Output of a DFT surrogate for known or invented materials (not simulated directly):

1. Pd6SbAs2 (C2/m): ML-r²SCAN Drude plasma energy (maximum over directions) 4.79 eV
2. Pb(111) on RuO2(110) (rutile structure): ML-r2SCAN+rVV10 (remark: this method failed a lab check) equilibrium wetting angle θeq 0 degrees
3. NaO₆Pb₃ (R3): ML-r²SCAN density of states at the Fermi level with spin-orbit coupling 0.179 per eV per atom
4. Ba3As2O6 (I4/mmm): ML-r²SCAN infrared intensity IIR of the strongest IR-active phonon 3707 km/mol